Machine-learning estimates, not calculations

Calculations on Ag on Hf's site next to interstitial N in monoclinic HfO2 (P21/c) with ML-HSE06 yield a binding energy (positive if they attract) (Ag_Hf(-3) + N_i(+1) → Ag_Hf–N_i(-2)) of 1.83 eV.

Calculations on interstitial S atoms with charge -2 in SiC (4H) with ML-estimated r2SCAN yield a migration enthalpy of 1.57 eV.